Estimates for ideal, clean interfaces

* I41md NbAs(103) on Cmcm NiB(110): surrogate r²SCAN+rVV10 work of separation 2.51 J/m²
* ruthenium aluminide (100)/strontium fluoride (111) interface: surrogate r²SCAN+rVV10 (remark: this method failed a lab check: work of separation) work of separation 0.81 J/m²
* nickel ditelluride (0001)/yttrium orthoaluminate (110) interface: surrogate r²SCAN+rVV10 (remark: this method failed a lab check: work of separation) work of separation 0.42 J/m²
* platinum (001) on a N-terminated molybdenum mononitride (11−20) substrate: surrogate r²SCAN+rVV10 (remark: this method has passed no lab check, and failed one on pairs that react) work of separation 2.39 J/m²
* hafnium (0001) on a Mg-terminated magnesium diboride (0001) substrate: surrogate r²SCAN+rVV10 (remark: this method has passed no lab check, and failed one on pairs that react) work of separation 2.7 J/m²
* P42/mnm CrO2(100) on Pbcn MgTe2O5(001): surrogate r²SCAN+rVV10 (remark: this method failed a lab check: work of separation) work of separation 0.6 J/m²
* nickel (111) on a niobium disilicide (0001) substrate: surrogate r²SCAN+rVV10 (remark: this method has passed no lab check, and failed one on pairs that react) work of separation 4.53 J/m²
* Fd-3m ScNi2(111) on P63/mmc Zr(0001): surrogate r²SCAN+rVV10 work of separation 4.38 J/m²
* Ca(001) on KTaO3(110) (cubic perovskite structure): surrogate r²SCAN+rVV10 (remark: this method failed a lab check: a work of adhesion's change between two substrates) work of separation 1.44 J/m²
* Imm2 Cu2GeTe3(101) on Fm-3m BaF2(111): surrogate r²SCAN+rVV10 (remark: this method failed a lab check: work of separation) work of separation 0.32 J/m²
* FeAl3Si2 (100)/BaAgSb (10-12) interface: surrogate r²SCAN+rVV10 (remark: this method failed a lab check: work of separation) work of separation 1.39 J/m²
* V3Sb (100)/scandium tantalate (110) interface: surrogate r²SCAN+rVV10 (remark: this method failed a lab check: work of separation) work of separation 1.95 J/m²